# Approximate values from a learned model (not simulated directly)

Crystal  Space group  System  Functional  Formation enthalpy [eV]
cubic ZrW<sub>3</sub>  Fm-3m, no. 225  neutral W monovacancy (V<sub>W</sub>), μ_W at the W-rich limit  ML-DFT-r2SCAN  2.8
hexagonal ZrNbCN  P6<sub>3</sub>mc, no. 186  neutral N monovacancy (V<sub>N</sub>), μ_N at the N-rich limit  ML-DFT-r2SCAN  3.3
orthorhombic BaSrMgAsP  Cmc2<sub>1</sub>, no. 36  neutral Ba monovacancy (V<sub>Ba</sub>), μ_Ba at the Ba-rich limit  ML-r2SCAN+rVV10  5.0
Y3Co2RhB3  Cmcm  neutral Y vacancy, Y-rich  ML-DFT-r2SCAN  3.1
hexagonal Rb<sub>3</sub>Ti<sub>3</sub>P<sub>7</sub>O<sub>25</sub>  P6<sub>3</sub>, no. 173  neutral Rb monovacancy (V<sub>Rb</sub>), μ_Rb at the Rb-rich limit  ML-r2SCAN+rVV10  6.1
orthorhombic BiSb<sub>3</sub>O<sub>4</sub>Br<sub>4</sub>  Amm2, no. 38  neutral O monovacancy (V<sub>O</sub>), μ_O at the O-rich limit  ML-DFT-r2SCAN  3.6
hexagonal As<sub>2</sub>Te<sub>2</sub>S  P6<sub>3</sub>mc, no. 186  neutral Te monovacancy (V<sub>Te</sub>), μ_Te at the Te-rich limit  ML-r2SCAN+rVV10  1.2
monoclinic MgZn<sub>7</sub>O<sub>8</sub>  Cm, no. 8  neutral O monovacancy (V<sub>O</sub>), μ_O at the O-rich limit  ML-DFT-r2SCAN  4.2